compound	method	remark	formation energy [eV/atom]
amorphous Ga92Ti6Sr2 oxynitride with 70% N	ML-r²SCAN+rVV10	a learned potential made the glass	-1.1
amorphous Cu81La14Ni5	ML-r2SCAN	a learned potential made the glass	-0.1
amorphous LaSiBON (26.7 at.% La, 13.2 at.% Si, 2.5 at.% B, 32.2 at.% O and 25.3 at.% N)	ML-r²SCAN+rVV10	a learned potential made the glass	-2.6
amorphous gallium germanium zinc oxide (Ga0.51Ge0.37Zn0.12O1.625)	ML-r²SCAN+rVV10	a learned potential made the glass	-1.8
amorphous C64Si17H14N5 at 2.363 g/cm³	ML-r²SCAN+rVV10	a learned potential made the glass	0.3
amorphous Zr-Ir-Ta (24 at.% Ir and 17 at.% Ta, balance Zr)	ML-r2SCAN	a learned potential made the glass	-0.4
amorphous Fe-Si-Ta-Co (13 at.% Si, 13 at.% Ta and 13 at.% Co, balance Fe)	ML-r2SCAN	a learned potential made the glass	0.0
amorphous Fe-B-C-Si (12 at.% B, 7 at.% C and 5 at.% Si, balance Fe)	ML-r2SCAN	a learned potential made the glass	0.1